Rough figures, taken from calculations and perturbed at random.

Note that the approximate r²SCAN migration barrier Em in the [1 1 0] direction for migration of the Ni_Ti–V_Ti pair in TiSi2 (titanium disilicide) (Fddd, #70, C54) is 4.53 eV.
With the approximate r²SCAN functional, the three-dimensional migration energy for Ca diffusing interstitially in SiC (silicon carbide) (F-43m, #216, 3C, q=+2) works out to 1.45 eV.
Within approximate HSE06, the migration barrier Em in the [0 0 1] direction for Cu diffusing interstitially in TiO2 (titania) (P42/mnm, #136, rutile, q=+1) comes to 0.23 eV.
Note that the approximate r²SCAN three-dimensional migration energy for migration of the In_Co–V_Co pair in Co (cobalt) (P63/mmc, #194, hcp) is about 0.5 eV.
For La diffusing interstitially in InGaZnO4 (IGZO) (P2/m, #10, ordered crystalline, q=+3) (remark: In r2SCAN another form that isn't compact lies up to 0.5 eV below the one that the barrier counts from), the migration barrier Em in the [0 1 0] direction expected from approximate HSE06 is 2.10 eV.
For Cu migration by the vacancy mechanism in MgO (Fm-3m, rock-salt, on Mg's site, paired with a vacancy of Mg, charge -2, unpaired electrons: 1) (remark: The lowest form has the vacancy as far from the guest as the definition allows, so they may repel, and be kept together only by the definition), the three-dimensional migration energy expected from approximate HSE06 is 2.53 eV.
Q: What is the approximate r²SCAN three-dimensional migration energy for Cl diffusing interstitially in BAs (boron arsenide) (F-43m, #216, zinc-blende, q=-1)? A: about 1.5 eV.
If approximate r²SCAN is used for S diffusing interstitially in AlAs (aluminum arsenide) (q=0), the resulting three-dimensional migration energy is about 0.9 eV.
Going by approximate r²SCAN, the three-dimensional migration energy for B migration by the vacancy mechanism in Y2O3 (Ia-3, bixbyite, on Y's site, paired with a vacancy of Y, charge -3) should be about 2.6 eV.
Within approximate r²SCAN, the migration barrier within the (0 0 1) plane for Ge migration by the interstitial mechanism in AlN (P63mc, wurtzite, charge +4) (remark: In r2SCAN a form with the displaced host atom further from the guest, or the host further rearranged, lies up to 0.5 eV below the lowest compact form) comes to 2.5 eV.
Modelling S migration by the vacancy mechanism in ZnO (P63mc, wurtzite, on O's site, paired with a vacancy of O, charge +2) with approximate HSE06, one finds that the migration barrier within the (0 0 1) plane is 1.61 eV.
Checked the approximate r²SCAN migration barrier Em in the [0 0 1] direction for Pd diffusing interstitially in HfSiO4 (hafnium orthosilicate) (I41/amd, #141, zircon-type, q=+2) and got 0.4 eV.
According to approximate HSE06, the migration barrier Em in the [0 1 0] direction for Br diffusing interstitially in InGaZnO4 (IGZO) (P2/m, #10, ordered crystalline, q=-1) (remark: r2SCAN's barrier changed by -0.40 eV from the smaller supercell to the larger, so it may not be converged in the cell's size; In r2SCAN another form that isn't compact lies up to 0.2 eV below the one that the barrier counts from) equals about 1.65 eV.
Property: migration barrier Em in the [1 0 1] direction; system: Sn diffusing interstitially in ZrO2 (zirconium oxide) (P21/c, #14, monoclinic, q=+4); approximate HSE06 value: about 2.3 eV.
Density functional theory with approximate HSE06 puts the three-dimensional migration energy for Pt migration by the interstitial mechanism in Sc2O3 (Ia-3, bixbyite, charge 0) at about 1.30 eV.
If you need the migration barrier Em in the [0 0 1] direction for W diffusing interstitially in Al2O3 (aluminium oxide) (R-3c, #167, corundum, q=+2, unpaired electrons: 2) (remark: 1 of the search's elastic bands or relaxations gave no result, which could hide a lower path), approximate HSE06 gives about 3.81 eV.
